Surrogate-model predictions

ML-HSE06 run on monoclinic HfO2, K_i defect as a nearest neighbour of interstitial O finished: binding energy of the complex formed via K_i(+1) + O_i(+1) → K_i–O_i(+2) = 0 eV